Ru (elemental ruthenium) (space group P6₃/mmc), copper dissolved at low concentration; ML-DFT-r2SCAN; dissolution energy from the elemental solute 0.90 eV
Cs4K4CeIr2C2O14 (space group Pm); ML-DFT-r2SCAN; me* 18.7 m_0
Zr–Ga–W–O glass (22.9 at.% Zr, 6.6 at.% Ga, 3.7 at.% W and 66.8 at.% O); ML-r2SCAN+rVV10 (remark: a learned potential made the glass); material density 5.64 g/cm³
Sr–Ti–Si–O glass (18.1 at.% Sr, 15 at.% Ti, 6.3 at.% Si and 60.6 at.% O); ML-DFT-r2SCAN (remark: a learned potential made the glass); predicted band gap including tail states 3.55 eV
AgGaS₅Zn₃ (space group P1), Sr-on-Ag substitution; ML-DFT-HSE06 (remark: further charges may be stable); (1-/0) acceptor level above the valence band 2.87 eV
ordered Cs₀.₅Rb₀.₅SrAsSe₄ (space group C2); ML-r2SCAN+rVV10; me* 0.60 m_0
W10H6F4O4 (space group Pbam); ML-r2SCAN+rVV10; me* 1.77 m_0
ordered Hf₀.₈₇₅Zr₀.₁₂₅ (space group P6₃/m); ML-r2SCAN+rVV10; predicted energy band gap 0.00 eV
YSc3Rh12 (space group P4/mmm); ML-DFT-r2SCAN; heat of formation -0.61 eV/atom
Au₂DyS₆Ta₂ (space group R-3m); ML-DFT-r2SCAN; heat of formation -1.10 eV/atom
YVO4 (space group Cmcm), Mo on V's site; ML-DD-RSH-CAM (remark: further charges may be stable); (0/1+) donor level above the valence band 5.15 eV
CTaTiZn (space group P-6m2); ML-DFT-r2SCAN; heat of formation -0.55 eV/atom
MoRh₃/ZnSe(001); ML-r2SCAN with HSE06 band edges (remark: this method failed a lab check); n-SBH 1.47 eV
RuZn₃/O-terminated diamond(001); ML-r2SCAN with HSE06 band edges (remark: this method failed a lab check); n-SBH 3.46 eV
amorphous Hf75Si25 oxynitride with 45% N; ML-r2SCAN with HSE06's shift (remark: a learned potential made the glass; this method failed a lab check); predicted optical band gap (Tauc) 3.62 eV
NiFe₂O₄ (diiron nickel tetraoxide) (space group Imma); ML-PBEsol+U; high-frequency dielectric constant 6.97
a-SiO₂/a-HfO₂ (oxide layer: 50% Ce + 50% Sn); ML-DFT-r2SCAN (remark: a learned potential made the glass; this method failed a lab check; the HfO2 is largely crystalline); threshold voltage shift -0.310 V
IrRu₅ (space group Cm); ML-r2SCAN+rVV10; compression modulus 354 GPa
ZnFe₂Se₄ bilayer; ML-r2SCAN+rVV10 (remark: this method failed a lab check); interlayer separation energy 0.361 J/m2
PVZr (space group P4/nmm); ML-DFT-HSE06; predicted energy band gap 0.00 eV
F-43m AlSb(100) on I-42m Cu2HgGeS4(001); ML-r2SCAN+rVV10 with HSE06 band edges; valence-band offset (film minus the substrate) 0.96 eV
BaSiF6 (space group R-3m), O on F's site, in the growth that favours it most; ML-r2SCAN with HSE06 band edges (remark: further charges may be stable); formation energy ΔEf with the Fermi level at the center of the bandgap 1.21 eV
Cl₄F₂K₂V (space group C2/m); ML-r2SCAN+U+rVV10; me* 18.6 m_0
Hf₃PuSr₂Te₃ (space group I4/mmm); ML-DFT-r2SCAN; heat of formation -1.00 eV/atom
Bi₅N₅Nd₂Re₂Zr₆ (space group P31m); ML-DFT-r2SCAN; shear modulus 43.5 GPa
NbPSeTe₃ (space group F-43m); ML-r2SCAN+rVV10; ħω_p 1.23 eV
C₄HfV₄ (space group I4/m); ML-DFT-r2SCAN; room-temperature resistivity 32.3 μΩ cm
GaO₃Sn (space group Pbcm), (100) facet, from the bulk band edges; ML-DFT-r2SCAN; ionization energy 6.03 eV
B₁₆W₅ (space group Pmma), boron–tungsten anti-site defect pair, charge: 0; ML-DFT-r2SCAN; E_f (close antisite pair) 5.81 eV
CoS₃TlZr (space group P2₁/m), Tl-on-Co antisite; ML-DD-RSH-CAM (remark: further charges may be stable); (0/1+) donor level above the valence band 0.79 eV
C₁₄CdNb₁₃SiW₇ (space group Pc); ML-DFT-r2SCAN; compression modulus 281 GPa
O₆PaTaTl₂ (space group Fm-3m); ML-DFT-r2SCAN; hole mass 0.71 m_0